A fitted model's guesses for materials that may not exist (not calculations)

Formula; Symmetry; Method; Result
MgAl; I4/mcm; ML-DFT-r2SCAN; interband contribution to ε2 at 1 eV 57
GaFeSb2Br6Cl6; P2/m; ML-r2SCAN+rVV10 shifted to the HSE06 gap; birefringence Δn at long wavelengths 0.119
orthorhombic caesium sulphate; -; ML-DFT-HSE06; electronic polarizability αe 10.6 Å³ per formula unit
RbK2PbF8; P2/m; ML-r2SCAN shifted to the HSE06 gap; birefringence at 589 nm 0.088